Crystal	Symmetry	System	Method	Ionization energy [eV]
Ba2InPuO6 (001) surface	I4/m	from the bulk band edges	ML-HSE06	4.69
Pt2PbSe4	Cccm	(010) surface, from the bulk band edges	ML-r²SCAN+rVV10	4.43
MgZnBeS3	Cm	(021) surface, from the bulk band edges	ML-HSE06	6.93
Ba3Zn4In4Ag2Te14 (110) surface	Pbca	from the bulk band edges	ML-HSE06	5.46
ZnFe7Si4O16 (120) surface	Pmn21	from the bulk band edges	ML-r2SCAN	4.77
CsVP2S7 (001) surface	C2	from the bulk band edges	ML-r²SCAN+rVV10	4.59
SrLa2TiO6 (10-1) surface	P21/c	from the bulk band edges	ML-HSE06	5.97
ZrP4S8 (100) surface	F-43m	from the bulk band edges	ML-r2SCAN	5.61
CaTiF6	R-3	(10-10) surface, from the bulk band edges	ML-HSE06	11.52
Ca3Fe2O6 (001) surface	I4/mmm	from the bulk band edges	ML-r²SCAN+U	4.65
NaAlTe2 (111) surface	I4/mcm	from the bulk band edges	ML-r²SCAN+rVV10	5.13
Cs9SbTe3 (100) surface	C2/m	from the bulk band edges	ML-r²SCAN+rVV10	1.89
CuAl3As2Se2 (103) surface	I4/mmm	from the bulk band edges	ML-HSE06	5.50
In2Se2Te (010) surface	C2/m	from the bulk band edges	ML-HSE06	5.65
YInPO	C2/c	(110) surface, from the bulk band edges	ML-r2SCAN	4.18
C11H16ClN5O2	Cc	(010) surface, from the bulk band edges	ML-HSE06	6.30
Y3Ta2NbCo6Sb6 (212) surface	Pmn21	from the bulk band edges	ML-r²SCAN+rVV10	4.29
Rb6(PO4)2·H2O	C2/c	(110) surface, from the bulk band edges	ML-HSE06	5.61
FeAgAu2Br4 (21-31) surface	R3	from the bulk band edges	ML-HSE06	6.73
K2ThO3 (100) surface	C2/c	from the bulk band edges	ML-HSE06	3.64
Gd2MoS5	P21/c	(10-1) surface, from the bulk band edges	ML-HSE06	5.52
BaY2Te4 (010) surface	Cm	from the bulk band edges	ML-r²SCAN+rVV10	4.90
MgGeF6	R-3	(0001) surface, from the bulk band edges	ML-r²SCAN+U	11.51
LiYS2	R-3m	(10-14) surface, from the bulk band edges	ML-r2SCAN	5.49